Machine-learning estimates, not calculations

Task: estimate the ML-DFT-HSE06 result for a niobium–iodine defect pair (Nb_Sn–I_O) in rutile tin dioxide (P4₂/mnm).
Answer: binding energy Eb for (I_O–Nb_Sn)⁺² from I_O⁺¹ + Nb_Sn⁺¹ (energy released on pairing) -0.18 eV

Task: estimate the ML-estimated DFT-HSE06 result for a scandium–sodium defect pair (Sc_B–Na_B) in h-boron nitride (remark: shallow levels aren't counted).
Answer: (+1/0) charge transition level above the VBM 0.63 eV

Q: What does ML-estimated DFT-HSE06 give for a copper–oxygen defect pair (Cuᵢ–O_As) in cubic gallium arsenide?
A: The binding energy Eb for (O_As–Cuᵢ)⁺² from O_As⁺¹ + Cuᵢ⁺¹ (energy released on pairing) is -0.02 eV.

Task: estimate the ML-predicted DFT-HSE06 result for B on Hf's site next to C on O's site in monoclinic HfO2 (P21/c).
Answer: binding energy Eb for (B_Hf–C_O)⁻³ from B_Hf⁻¹ + C_O⁻² (energy released on pairing) 0.61 eV

Task: estimate the ML-predicted DFT-HSE06 result for F on O's site next to Se on O's site in MgO (Fm-3m) (remark: shallow levels aren't counted).
Answer: (+3/+2) charge transition level above the VBM 0.42 eV

Q: What does ML-DFT-HSE06 give for a chromium–arsenic defect pair (Crᵢ–As_C) in cubic diamond (carbon)?
A: The binding energy Eb for neutral pair from neutral constituents (energy released on pairing) is 3.1 eV.

Q: What does estimated DFT-r2SCAN give for gold diffusing interstitially in cuprite cuprous oxide (1+ charge state)?
A: The migration barrier is 0.59 eV.

Task: estimate the estimated DFT-HSE06 result for tin diffusing interstitially in bulk 2H-tungsten diselenide (2+ charge state).
Answer: migration barrier 1.54 eV

Q: What does ML-DFT-HSE06 give for an iron–vacancy defect pair (Feᵢ–Va_Al) in wurtzite aluminum nitride (P6₃mc)?
A: The binding energy Eb for neutral pair from neutral constituents (energy released on pairing) is 5.56 eV.

Q: What does estimated DFT-r2SCAN give for N migration by the vacancy mechanism in SiC (P63mc) (4H, on C's site, paired with a vacancy of C, charge 0)?
A: The migration barrier is 3.74 eV.

Task: estimate the surrogate DFT-HSE06 result for a hydrogen–tantalum defect pair (Hᵢ–Ta_Sc) in cubic scandium oxide (Ia3̄) (remark: shallow levels aren't counted).
Answer: (0/-1) charge transition level above the VBM 5.18 eV

Q: What does surrogate DFT-HSE06 give for a hydrogen–silicon defect pair (Hᵢ–Si_Zn) in zinc-blende ZnSe?
A: The binding energy Eb for EF at the CBM (energy released on pairing) is 0.85 eV.

Q: What does ML-predicted DFT-HSE06 give for Se on As's site next to interstitial Cr in zinc-blende AlAs (F-43m)?
A: The binding energy Eb for (Se_As–Crᵢ)⁺¹ from Se_As⁺¹ + Crᵢ⁰ (energy released on pairing) is 0.25 eV.

Q: What does estimated DFT-HSE06 give for Sn on Si's site next to interstitial Mn in diamond cubic Si (Fd-3m)?
A: The binding energy Eb for (Sn_Si–Mnᵢ)⁺¹ from Sn_Si⁰ + Mnᵢ⁺¹ (energy released on pairing) is 0.17 eV.

Q: What does ML-DFT-HSE06 give for Nb on Ga's site next to a vacancy of Ga in β-Ga2O3 (C2/m)?
A: The binding energy Eb for EF at midgap (energy released on pairing) is 2.86 eV.

Q: What does ML-estimated DFT-r2SCAN give for zirconium diffusing interstitially in rhombohedral yttrium oxyfluoride (2+ charge state)?
A: The migration barrier is 1.84 eV.

Task: estimate the ML-predicted DFT-HSE06 result for a silicon–carbon defect pair (Si_Y–C_O) in cubic yttrium oxide (Ia3̄).
Answer: binding energy Eb for (C_O–Si_Y)⁻¹ from C_O⁻² + Si_Y⁺¹ (energy released on pairing) 2.29 eV

Q: What does ML-estimated DFT-HSE06 give for zirconium diffusing interstitially in tetragonal strontium titanate (2+ charge state)?
A: The migration barrier is 1.86 eV.

Q: What does ML-estimated DFT-r2SCAN give for vacancy-assisted diffusion of substitutional tungsten on nickel sites in orthorhombic nickel monosilicide?
A: The migration barrier is 2.44 eV.

Q: What does ML-predicted DFT-HSE06 give for a lithium–beryllium defect pair (Liᵢ–Beᵢ) in disilicon dinitride oxide (Cmc2₁)?
A: The binding energy Eb for (Beᵢ–Liᵢ)⁺¹ from Beᵢ⁰ + Liᵢ⁺¹ (energy released on pairing) is 1.11 eV.

Q: What does estimated DFT-HSE06 give for a copper–vacancy defect pair (Cuᵢ–Va_N) in wurtzite gallium nitride (P6₃mc)?
A: The binding energy Eb for (Va_N–Cuᵢ)⁺² from Va_N⁺¹ + Cuᵢ⁺¹ (energy released on pairing) is 0.65 eV.

Q: What does surrogate DFT-HSE06 give for a vanadium interstitial defect complexed with a scandium-for-zirconium substitution in m-zirconia?
A: The binding energy Eb for (Sc_Zr–vanadiumᵢ)⁻² from Sc_Zr⁻¹ + vanadiumᵢ⁻¹ (energy released on pairing) is 0.05 eV.

Task: estimate the ML-predicted DFT-HSE06 result for a vacancy–sodium defect pair (Va_N–Na_Si) in beta-silicon nitride.
Answer: binding energy Eb for EF at the CBM (energy released on pairing) -0.9 eV

Q: What does estimated DFT-HSE06 give for a zirconium–magnesium defect pair (Zr_Ti–Mg_Ti) in anatase titanium dioxide?
A: The binding energy Eb for neutral pair from neutral constituents (energy released on pairing) is 0.06 eV.